compound & theory & result \\
\hline
In0.125Ga0.875As/AlAs on GaP(001) & ML-HSE06 + spin-orbit coupling & estimated bandgap of AlAs 1.6 eV \\
Ga$_{0.8125}$In$_{0.1875}$Sb/In$_{0.875}$Ga$_{0.125}$As$_{0.75}$Sb$_{0.25}$, (001) orientation, at the in-plane lattice constant of InAs & ML-HSE06 + spin-orbit coupling & estimated bandgap of In$_{0.875}$Ga$_{0.125}$As$_{0.75}$Sb$_{0.25}$ 0.12 eV \\
GaSb$_{0.8125}$As$_{0.1875}$/AlAs, (001) orientation, at the in-plane lattice constant of In$_{0.875}$Al$_{0.125}$P & ML-HSE06 + spin-orbit coupling & estimated bandgap of AlAs 1.7 eV \\
Ga$_{0.1875}$In$_{0.8125}$As/AlSb$_{0.5625}$P$_{0.4375}$, (001) orientation, at the in-plane lattice constant of InP & ML-HSE06 + spin-orbit coupling & estimated bandgap of AlP$_{0.4375}$Sb$_{0.5625}$ 1.4 eV \\
CdSe0.1875Te0.8125/MgTe on CdTe(001) & ML-HSE06 + spin-orbit coupling & estimated bandgap of MgTe 3.0 eV \\
Si/Ge$_{0.0625}$Si$_{0.9375}$, (110) orientation, at the in-plane lattice constant of Si & ML-HSE06 + spin-orbit coupling & estimated bandgap of Si$_{0.9375}$Ge$_{0.0625}$ 1.1 eV \\
Al$_{0.8125}$In$_{0.1875}$As/Ga$_{0.5625}$In$_{0.4375}$As, (001) orientation, at the in-plane lattice constant of GaAs & ML-HSE06 + spin-orbit coupling & estimated bandgap of In$_{0.4375}$Ga$_{0.5625}$As 0.8 eV \\
Ga$_{0.25}$In$_{0.75}$As/InP$_{0.6875}$As$_{0.3125}$, (001) orientation, at the in-plane lattice constant of GaAs & ML-HSE06 + spin-orbit coupling & estimated bandgap of InAs$_{0.3125}$P$_{0.6875}$ 1.1 eV \\
Ga$_{0.125}$In$_{0.875}$As/In$_{0.1875}$Al$_{0.8125}$As$_{0.4375}$Sb$_{0.5625}$, (001) orientation, at the in-plane lattice constant of InP & ML-HSE06 + spin-orbit coupling & estimated bandgap of In$_{0.1875}$Al$_{0.8125}$As$_{0.4375}$Sb$_{0.5625}$ 1.4 eV \\
In$_{0.4375}$Al$_{0.5625}$As$_{0.6875}$Sb$_{0.3125}$/In$_{0.5}$Al$_{0.5}$As$_{0.625}$Sb$_{0.375}$, (110) orientation, at the in-plane lattice constant of InAs & ML-HSE06 + spin-orbit coupling & estimated bandgap of In$_{0.5}$Al$_{0.5}$As$_{0.625}$Sb$_{0.375}$ 0.9 eV \\
Ga$_{0.5}$In$_{0.5}$Sb/In$_{0.375}$Al$_{0.625}$As$_{0.4375}$Sb$_{0.5625}$, (001) orientation, at the in-plane lattice constant of GaSb & ML-HSE06 + spin-orbit coupling & estimated bandgap of In$_{0.375}$Al$_{0.625}$As$_{0.4375}$Sb$_{0.5625}$ 1.2 eV \\
MgS$_{0.25}$Se$_{0.625}$Te$_{0.125}$/InP$_{0.8125}$As$_{0.1875}$, (001) orientation, at the in-plane lattice constant of AlAs$_{0.5625}$P$_{0.4375}$ & ML-HSE06 + spin-orbit coupling & estimated bandgap of InAs$_{0.1875}$P$_{0.8125}$ 1.2 eV \\
Zn$_{0.75}$Mg$_{0.25}$S$_{0.3125}$Te$_{0.6875}$/Cd$_{0.5625}$Hg$_{0.4375}$Se, (001) orientation, at the in-plane lattice constant of GaSb & ML-HSE06 + spin-orbit coupling & estimated bandgap of Hg$_{0.4375}$Cd$_{0.5625}$Se 0.60 eV \\
GaSb$_{0.875}$As$_{0.125}$/AlSb, (001) orientation, at the in-plane lattice constant of GaAs & ML-HSE06 + spin-orbit coupling & estimated bandgap of AlSb 0.7 eV \\
In$_{0.875}$Ga$_{0.125}$As$_{0.125}$P$_{0.875}$/Sn$_{0.0625}$Ge$_{0.9375}$, (001) orientation, at the in-plane lattice constant of GaAs & ML-HSE06 + spin-orbit coupling & estimated bandgap of Ge$_{0.9375}$Sn$_{0.0625}$ 0.49 eV \\
GaP$_{0.625}$As$_{0.375}$/Ge, (001) orientation, at the in-plane lattice constant of Si$_{0.5}$Ge$_{0.5}$ & ML-HSE06 + spin-orbit coupling & estimated bandgap of Ge 0.7 eV \\